ML-r²SCAN with HSE06 band edges predicts that Ti on O's site in Ti2GeO6 (space group Ibam) (in the growth that favours it most) (remark: further charges may be stable) has an E_form (EF at midgap) of 4.1 eV.
ML-r²SCAN+rVV10 predicts that Sc4N2SeS2 (space group C2/m) has a predicted energy gap of 1.2 eV.
ML-r²SCAN+rVV10 with HSE06 band edges predicts that FeF2(110) (P42/mnm) on top of SrS2(001) (I4/mcm) has a valence band step from SrS2 to FeF2 of -0.8 eV.
ML-hybrid DFT (HSE06) gives In on the Te site (In_Te) in AgCdBTe3 (space group Cm) (remark: further charges may be stable) an E(0/−1) - E_VBM of 0.8 eV.
ML-r²SCAN+rVV10 gives Ba(110) on LaGaO3(100) (orthorhombic perovskite structure) (remark: this method failed a lab check) a reversible work per unit area to separate the interface into two free surfaces of 1.5 J/m^2.
ML-r²SCAN+rVV10 gives amorphous Al49Ti27Ge24 oxide (remark: a learned potential made the glass) a Young's modulus E of 120 GPa.
ML-DFT (r2SCAN) gives dilute-limit Ga incorporation in vanadium metal (space group Im-3m) a heat of solution with respect to the pure elemental solute of -1.0 eV.
ML-hybrid DFT (HSE06) predicts that La8GeBi3Te4 (space group R-3m) has a predicted energy gap of 0.0 eV.